# Estimates from a network trained on simulations

At the ML-DD-RSH-CAM level, the V_O defect in BeO2Zn (P3121) (remark: further charges may be stable) shows a (0/+1) level relative to the valence band maximum of 3.95 eV. At the ML-r2SCAN with HSE06 band edges level, the O_i defect in H3NaO5S (Pna21) (remark: further charges may be stable) shows a (0/+1) level relative to the valence band maximum of 1.94 eV. According to ML-r2SCAN with HSE06 band edges, the N_O defect in Cd3O6Ra2Sr (C2/m) (remark: further charges may be stable) has a (0/+1) level relative to the valence band maximum of 0.88 eV. At the ML-r2SCAN with HSE06 band edges level, Sb on Sn's site in Cu2MgSnS4 (I-42m) (remark: further charges may be stable) shows a (0/+1) level relative to the valence band maximum of 0.75 eV. At the ML-HSE06 level, the F_O defect in scheelite-type CaO4W (remark: further charges may be stable) shows a (0/+1) level relative to the valence band maximum of 4.10 eV. According to ML-r2SCAN with HSE06 band edges, the O_P defect in Al2Ca5P6 (Pbam) (remark: further charges may be stable) has a (0/+1) level relative to the valence band maximum of 0.68 eV. According to ML-DD-RSH-CAM, interstitial Si in Cr2SiO4 (Pnma) (remark: further charges may be stable) has a (0/+1) level relative to the valence band maximum of 3.38 eV. At the ML-HSE06 level, Ga on Sr's site in SrGaS3 (P-1) (remark: further charges may be stable) shows a (0/+1) level relative to the valence band maximum of 1.35 eV. According to ML-HSE06, F on O's site in BiVO4 (I41/a) (remark: further charges may be stable) has a (0/+1) level relative to the valence band maximum of 1.89 eV. At the ML-r2SCAN with HSE06 band edges level, the F_O defect in Ba2LaO6Ta (P21/c) (remark: further charges may be stable) shows a (0/+1) level relative to the valence band maximum of 4.94 eV. According to ML-r2SCAN with HSE06 band edges, the W_Sb defect in LaO9Sb3 (Cmcm) (remark: further charges may be stable) has a (0/+1) level relative to the valence band maximum of 3.17 eV. According to ML-r2SCAN with HSE06 band edges, the Ge_La defect in F3La (Cmcm) (remark: further charges may be stable) has a (0/+1) level relative to the valence band maximum of 4.55 eV.